Estimated by a model fitted to DFT

{"compound": "NiSi(111) on top of CuAu(001)", "method": "ML-estimated r2SCAN+rVV10", "work of separation [J/m²]": 3.62}